Surrogate-model predictions for materials that may not exist

Task: estimate the ML-r2SCAN with HSE06 band edges result for the point defect V_Si in CaMg3SiN4 (I4_1/a, no. 88) (at the allowed chemical potentials that minimize its formation energy) (remark: further charges may be stable).
Answer: defect formation energy at the valence band maximum (q = +2) 2.95 eV

Q: What does ML-r2SCAN with HSE06 band edges give for the point defect Mg_Ca in Ca5Mg2Si3O13 (Cmcm, no. 63) (at the allowed chemical potentials that minimize its formation energy) (remark: further charges may be stable)?
A: The defect formation energy at the valence band maximum (q = +2) is -0.30 eV.

Q: What does ML-r2SCAN with HSE06 band edges give for the point defect P_O in zirconia (P2_1/c, no. 14) (at the allowed chemical potentials that minimize its formation energy) (remark: further charges may be stable)?
A: The defect formation energy at the valence band maximum (q = +2) is -1.64 eV.

Task: estimate the ML-r2SCAN with HSE06 band edges result for Nb vacancy in Cu2ZnNbTe2S2 (C2) (in the growth that favours it most) (remark: further charges may be stable).
Answer: defect formation energy at the valence band maximum (q = +2) 1.61 eV

Q: What does ML-r2SCAN with HSE06 band edges give for the point defect Mo_i in Ba3SnMo4O16 (C2, no. 5) (at the allowed chemical potentials that minimize its formation energy) (remark: further charges may be stable)?
A: The defect formation energy at the valence band maximum (q = +2) is -0.95 eV.

Q: What does ML-r2SCAN with HSE06 band edges give for the point defect Er_Sb in Pa3Rh3Sb4 (I-43d, no. 220) (at the allowed chemical potentials that minimize its formation energy) (remark: further charges may be stable)?
A: The defect formation energy at the valence band maximum (q = +2) is 2.30 eV.

Task: estimate the ML-r2SCAN with HSE06 band edges result for the point defect V_Se in Be5Te3Se2 (I-4m2, no. 119) (at the allowed chemical potentials that minimize its formation energy) (remark: further charges may be stable).
Answer: defect formation energy at the valence band maximum (q = +2) 0.87 eV

Task: estimate the ML-r2SCAN with HSE06 band edges result for interstitial N in Mg11In2Ge3N6 (P-31m) (in the growth that favours it most) (remark: further charges may be stable).
Answer: defect formation energy at the valence band maximum (q = +2) 2.12 eV

Task: estimate the ML-r2SCAN+rVV10 with HSE06 band edges result for Te on Cd's site in Cd3TeS2 (Fdd2) (in the growth that favours it most) (remark: further charges may be stable).
Answer: defect formation energy at the valence band maximum (q = +2) 0.53 eV

Task: estimate the ML-r2SCAN with HSE06 band edges result for the point defect V_Hf in Cs3KHf2O6 (Ama2, no. 40) (at the allowed chemical potentials that minimize its formation energy) (remark: further charges may be stable).
Answer: defect formation energy at the valence band maximum (q = +2) 3.02 eV

Q: What does ML-r2SCAN+rVV10 with HSE06 band edges give for V on Cd's site in Cd3Se2S (Cc) (in the growth that favours it most) (remark: further charges may be stable)?
A: The defect formation energy at the valence band maximum (q = +2) is 0.05 eV.

Task: estimate the ML-r2SCAN with HSE06 band edges result for the point defect O_i in Zn2Si5O12 (C2, no. 5) (at the allowed chemical potentials that minimize its formation energy) (remark: further charges may be stable).
Answer: defect formation energy at the valence band maximum (q = +2) 1.85 eV

Task: estimate the ML-r2SCAN with HSE06 band edges result for the point defect V_P in ZrP2S6 (P4_2/m, no. 84) (at the allowed chemical potentials that minimize its formation energy) (remark: further charges may be stable).
Answer: defect formation energy at the valence band maximum (q = +2) 0.51 eV

Task: estimate the ML-r2SCAN+rVV10 with HSE06 band edges result for the point defect Bi_i in Gd3Au3Bi4 (I-43d, no. 220) (at the allowed chemical potentials that minimize its formation energy) (remark: further charges may be stable).
Answer: defect formation energy at the valence band maximum (q = +2) 2.47 eV

Task: estimate the ML-r2SCAN with HSE06 band edges result for the point defect Co_Al in Al7ScN8 (Cm, no. 8) (at the allowed chemical potentials that minimize its formation energy) (remark: further charges may be stable).
Answer: defect formation energy at the valence band maximum (q = +2) 0.43 eV

Q: What does ML-r2SCAN with HSE06 band edges give for the point defect V_N in indium nitride (P4_2/mnm, no. 136) (at the allowed chemical potentials that minimize its formation energy) (remark: further charges may be stable)?
A: The defect formation energy at the valence band maximum (q = +2) is -0.13 eV.

Task: estimate the ML-r2SCAN+rVV10 with HSE06 band edges result for the point defect V_Cd in Be2Zn2Cd2Te3Se3 (P-1, no. 2) (at the allowed chemical potentials that minimize its formation energy) (remark: further charges may be stable).
Answer: defect formation energy at the valence band maximum (q = +2) 1.70 eV

Task: estimate the ML-r2SCAN with HSE06 band edges result for interstitial O in Cd2Te3O9 (P21/c) (in the growth that favours it most) (remark: further charges may be stable).
Answer: defect formation energy at the valence band maximum (q = +2) 0.34 eV

Q: What does ML-r2SCAN with HSE06 band edges give for the point defect Co_Cu in Cu2AlBS4 (I-4, no. 82) (at the allowed chemical potentials that minimize its formation energy) (remark: further charges may be stable)?
A: The defect formation energy at the valence band maximum (q = +2) is 0.11 eV.

Task: estimate the ML-r2SCAN with HSE06 band edges result for the point defect Se_Br in La3Mo4O16Br (P-1, no. 2) (at the allowed chemical potentials that minimize its formation energy) (remark: further charges may be stable).
Answer: defect formation energy at the valence band maximum (q = +2) -1.32 eV

Task: estimate the ML-r2SCAN with HSE06 band edges result for the point defect V_S in Na2AsS3 (C2/m, no. 12) (at the allowed chemical potentials that minimize its formation energy) (remark: further charges may be stable).
Answer: defect formation energy at the valence band maximum (q = +2) -0.08 eV

Task: estimate the ML-r2SCAN with HSE06 band edges result for N on Se's site in BiIrSe (P213) (in the growth that favours it most) (remark: further charges may be stable).
Answer: defect formation energy at the valence band maximum (q = +2) 3.74 eV

Q: What does ML-r2SCAN with HSE06 band edges give for Ga on Nb's site in GaNbO4 (P2/c) (in the growth that favours it most) (remark: further charges may be stable)?
A: The defect formation energy at the valence band maximum (q = +2) is 1.44 eV.